Crystal	Symmetry	Functional	Cohesive energy [eV/atom]
titanium gold phosphide TiAuP	Pnma, orthorhombic	ML-r2SCAN+rVV10	4.86
Ba2SrNi4Zn2	C2/m	ML-r²SCAN	3.14
Sr₂TiNb₂WO₁₂	P1, triclinic	ML-r2SCAN+rVV10	6.72
zinc indium tin arsenide ZnIn₂SnAs₄	I4̄2m, tetragonal	ML-r2SCAN+rVV10	3.13
NZn₄Pt₄	I4/mmm, tetragonal	ML-r²SCAN	3.97
Mn3Pd12Zn	P4/mmm	ML-r²SCAN	4.11
Sc-Mo-W compound Sc₆MoW₂	C2/m, monoclinic	ML-r²SCAN	5.03
zirconium titanium carbide Zr₂Ti₂C₃	R3̄m, rhombohedral	ML-r²SCAN	7.17
IrZn4C3	R-3m	ML-r²SCAN	4.21
Nb-Mo-Ga compound Nb₆Mo₅Ga	Immm, orthorhombic	ML-r²SCAN	5.96
potassium osmium nitride K₂OsN₂	C2/m, monoclinic	ML-r²SCAN	4.06
CaCl2F8	P4/mcc	ML-r2SCAN+rVV10	2.68
beryllium tin antimonide BeSnSb₂	R3m, rhombohedral	ML-r2SCAN+rVV10	3.22
zirconium antimonide Zr₃Sb	Pm3̄n, cubic	ML-r²SCAN	5.41
Sr3SSe2	P-3m1	ML-r2SCAN+rVV10	4.81
potassium cadmium hydride K₃CdH₅	I4/mcm, tetragonal	ML-r²SCAN	1.97
PtSiS₄	C2/m, monoclinic	ML-r2SCAN+rVV10	4.44
lanthanum palladium germanide LaPd₃Ge₂	Imma, orthorhombic	ML-r²SCAN	4.80
Sc-Pt-Al compound Sc₂PtAl₃	Fmmm, orthorhombic	ML-r²SCAN	4.88
Ba3Ca5CoRu3	C2/m	ML-r2SCAN+rVV10	3.48
Ca-Sr-Sn compound CaSrSn₃	P6̄m2, hexagonal	ML-r²SCAN	3.30
Ba₂Ta₆Al₆RuPt₅	P4/mmm, tetragonal	ML-r²SCAN	6.16
lanthanum iron ruthenium silicide LaFeRuSi₂	I4̄m2, tetragonal	ML-r²SCAN	5.56
ZnAl₄As₄Te	R3m, rhombohedral	ML-r²SCAN	3.53